Estimates from a network trained on simulations.

According to ML-DFT (r2SCAN), tetragonal Y₂ScAl₇ in P4mm has a 633 nm reflectance of 59.9 %.
At the ML-DFT (r2SCAN) level, Ta4RhRu in P4/mcc shows a 633 nm reflectance of 59.3 %.
At the ML-DFT (r2SCAN) level, CuAu3Zn in C2/c shows a 633 nm reflectance of 88.0 %.
According to ML-DFT (r2SCAN), LaPt2As2 in I4/mmm has a 633 nm reflectance of 50.4 %.
According to ML-DFT (r2SCAN), tetragonal Sr₄AlZnGa₈Ag₃Pd₃ in P-4m2 has a 633 nm reflectance of 69.4 %.
According to ML-DFT (r2SCAN), hexagonal Pt₈Al₂P in P-62m has a 633 nm reflectance of 57.5 %.
At the ML-DFT (r2SCAN) level, orthorhombic La₂NiCu₃ in Pmm2 shows a 633 nm reflectance of 58.9 %.
According to ML-DFT (r2SCAN), orthorhombic Rh₂Al in Pmma has a 633 nm reflectance of 64.5 %.
At the ML-DFT (r2SCAN) level, tetragonal CaCu₂GeP in I4mm shows a 633 nm reflectance of 41.4 %.
According to ML-r2SCAN+rVV10, ZnAlTe2 in R-3m has a 633 nm reflectance of 33.9 %.
According to ML-DFT (r2SCAN), rhombohedral LaIrAuZn in R3m has a 633 nm reflectance of 57.3 %.
At the ML-DFT (r2SCAN) level, tetragonal Mg₈In in I4/mmm shows a 633 nm reflectance of 89.1 %.
According to ML-DFT (r2SCAN), orthorhombic MgRu₅Al₆ in Immm has a 633 nm reflectance of 53.0 %.
According to ML-DFT (r2SCAN), orthorhombic La₆In₅Ga in Cmmm has a 633 nm reflectance of 60.1 %.
According to ML-r2SCAN+rVV10, monoclinic MnCo₄NiAs₄ in Cc has a 633 nm reflectance of 51.2 %.
At the ML-DFT (r2SCAN) level, trigonal KMg₃Al₈ in P3m1 shows a 633 nm reflectance of 79.0 %.
According to ML-DFT (r2SCAN), monoclinic Gd₃Ni₄Si₂ in C2/m has a 633 nm reflectance of 55.7 %.
According to ML-DFT (r2SCAN), ZrPt5P in P4/mmm has a 633 nm reflectance of 54.6 %.
At the ML-DFT (r2SCAN) level, tetragonal Ti₂Pt₉Sn in P4/mmm shows a 633 nm reflectance of 59.8 %.
At the ML-DFT (r2SCAN) level, orthorhombic SrY₃Mg₃Ni in Pmm2 shows a 633 nm reflectance of 59.3 %.
At the ML-DFT (r2SCAN) level, orthorhombic Y₂Ni₂Si₃ in Cmcm shows a 633 nm reflectance of 49.3 %.
According to ML-DFT (r2SCAN), tetragonal Y₂Pd₃CuP₄ in P-4m2 has a 633 nm reflectance of 44.7 %.
At the ML-DFT (r2SCAN) level, EuRh2 in Fd-3m shows a 633 nm reflectance of 68.4 %.
At the ML-DFT (r2SCAN) level, LaZrTl2Ni in P4/mmm shows a 633 nm reflectance of 54.7 %.